Note: every value here is a machine-learned estimate of the named method's result; none was calculated or measured. Some random noise has been added.

As for a single Sb atom replacing Ge at the Ge(001) face beneath a layer of La5Si3 (remark: an idealized interface), the bulk-to-interface segregation energy with ML-predicted r2SCAN comes out at -1.31 eV.
In the ML-predicted r2SCAN description of the LaSi/Ge(110) interface with interstitial Nb (remark: an idealized interface), the interfacial segregation energy (energy at the preferred interface site, taking the semiconductor interior as zero) is -3.5 eV.
Turning to the Nb3Ge/Ge(110) interface with a substitutional Sn atom (remark: an idealized interface), the ML-predicted r2SCAN energy of segregation (dopant at the optimal interface site minus dopant in the semiconductor) amounts to -0.24 eV.
System: the ScNi5 (relaxed from COD 1523295)/SiGe(110) interface with S at an interstitial site (remark: an idealized interface); functional: ML-predicted r2SCAN; best-site segregation energy (interface minus semiconductor interior): -3.1 eV.
For reference, the ML-predicted r2SCAN segregation energy (negative when the best interface site is more stable than a site inside the semiconductor) for an extra Sc atom between lattice sites at the boundary between Si(001) and a film of Ta2Co (remark: an idealized interface) is -2.4 eV.
